Surrogate-model predictions for known or invented materials (not first-principles results)

* Na$_{2}$PdH$_{4}$ (#139): ML-DFT (r2SCAN) elastic constant C$_{44}$ 12.0 GPa
* La2Mg17 (Fd-3m): ML-DFT (r2SCAN) elastic constant C$_{44}$ 31.5 GPa
* Tl$_{2}$Cu$_{3}$(PO$_{4}$)$_{2}$(OH)$_{2}$ (#12): ML-r2SCAN+U elastic constant C$_{44}$ 23.2 GPa
* Hf9Co6BiRhAu (P-31m): ML-DFT (r2SCAN) elastic constant C$_{44}$ 62.7 GPa